Properties predicted by machine learning for known or invented materials (not simulated directly):

compound, space group, functional, remark, result
Cu₂Zr₃Ge (0001) surface, R-3m, an ML model of the study of adsorption in HSE06 (starting from r2SCAN's structures), -, HSE06 adsorption energy of Cl -2.7 eV
"Ag₀.₅K₀.₅NbO₃/CaSnO₃ interface, pseudomorphic on AgNbO₃(001)", -, an ML model of a dielectric-dependent hybrid + spin-orbit coupling, this method failed a lab check, band offset CBM(second layer) − CBM(first layer) 1.3 eV